Surrogate-model predictions

According to ML-estimated r2SCAN+rVV10, Hf(0001) on ZrC(001) (rock salt structure) (remark: this method has passed no lab check, and failed one on pairs that react) has a work of separation of 3.2 J m⁻².

At the ML-estimated r2SCAN+rVV10 level, C2/c LuNbO4(22-1) on P-3m1 SrMg2As2(0001) shows a work of separation of 1 J m⁻².

According to ML-estimated r2SCAN+rVV10, cubic Rh(100)/cubic Nb<sub>3</sub>Sn(100) has a work of separation of 5.2 J m⁻².

According to ML-estimated r2SCAN+rVV10, orthorhombic YGe(010)/cubic TiTc(110) has a work of separation of 3.4 J m⁻².

According to ML-estimated r2SCAN+rVV10, Fm-3m DyH2(111) on R3m Sb2TeSe2(0001) (remark: this method failed a lab check: work of separation) has a work of separation of 0.8 J m⁻².

According to ML-estimated r2SCAN+rVV10, cubic BeSe(100)/orthorhombic Na<sub>3</sub>AgO<sub>2</sub>(001) has a work of separation of 1.4 J m⁻².

At the ML-estimated r2SCAN+rVV10 level, cubic LiZnN(100)/orthorhombic AgCd<sub>2</sub>GaS<sub>4</sub>(100) shows a work of separation of 0.8 J m⁻².

According to ML-estimated r2SCAN+rVV10, orthorhombic Cu<sub>3</sub>Sn(001)/hexagonal SrAgP(10-10) (remark: this method failed a lab check: work of separation) has a work of separation of 1.2 J m⁻².